Predictions of a model fitted to DFT for possibly hypothetical materials.

* Cs2Te3 (space group Cmc2_1), antimony incorporated on the tellurium sublattice (Sb_{Te}): ML-r2SCAN+rVV10 with HSE06 band edges (remark: further charges may be stable) acceptor level (−1/0) above E_v 1.1 eV